crystal	theory	remark	electron Schottky barrier [eV]
Si(111) with a Nb3Ga overlayer	ML-r2SCAN with HSE06 band edges	this method failed a lab check	0.33
InAlAs2(001) with a TiCr2 overlayer	ML-r2SCAN with HSE06 band edges	this method failed a lab check	0.56
Si(001) with a CaAl2 overlayer	ML-r2SCAN with HSE06 band edges	this method failed a lab check	0.26
3C-SiC(110) with a LaGe overlayer	ML-r2SCAN with HSE06 band edges	this method failed a lab check	0.62